Estimated by a model fitted to DFT

A complex of Be replacing a Ga atom and interstitial Mn in β-Ga2O3 was studied in estimated HSE06, where its binding energy when E_F lies at mid-gap equals 1.64 eV. A single Ge atom replacing B next to a single Ge atom replacing B in h-BN [P63/mmc] was studied in surrogate HSE06, where its binding energy (positive if they attract) (between neutral defects) equals 1.33 eV. Within ML-predicted HSE06, a complex of a Sc_Si substitution and interstitial nitrogen in 4H-SiC [P63mc] is found to have a binding energy (positive if they attract) (Fermi level at the conduction band's bottom) of 0.16 eV. A complex of Si in place of one W atom and interstitial Be in bulk 2H-WSe2 was studied in surrogate HSE06, where its complex binding energy, Si_W(-2) + Be_i(+2) → Si_W–Be_i(0) equals 2.28 eV.